Estimates for ideal, clean interfaces

Calculations on Fm-3m NbN(100) on P63/mmc Ti2GaC(0001) with surrogate r2SCAN+rVV10 yield a W_sep of 3.73 J m⁻².
Calculations on LaRu2(100) on PtIn2(111) with surrogate r2SCAN+rVV10 yield a W_sep of 2.41 J m⁻².